Estimated by a model fitted to DFT

Within ML-r²SCAN+rVV10, P63/mmc Ru(0001) on Pnma IrGe(001) is found to have a work of separation of 3.79 J/m².
a film of Nb3Au(100) on Tl(10-10) was studied in ML-r²SCAN+rVV10, where its work of separation equals 1.96 J/m².
Within ML-r²SCAN+rVV10, I-43m Pd16S7(110) on F-43m ZrCoBi(110) (remark: this method failed a lab check: work of separation) is found to have a work of separation of 2.83 J/m².
Within ML-r²SCAN+rVV10, a film of WN(0001) on PaIr3(111) is found to have a work of separation of 6.12 J/m².
Within ML-r²SCAN+rVV10, a film of Zr2Si(001) on CrSi2(10-10) (remark: this method failed a lab check: work of separation) is found to have a work of separation of 4.25 J/m².
Within ML-r²SCAN+rVV10, a film of Ba3Nb2O8(0001) on RbAlF4(100) is found to have a work of separation of 0.51 J/m².
a film of In2Ge2O7(010) on Se(10-10) was studied in ML-r²SCAN+rVV10, where its work of separation equals 0.54 J/m².
Within ML-r²SCAN+rVV10, a film of LaRh2(111) on V8N(100) is found to have a work of separation of 3.38 J/m².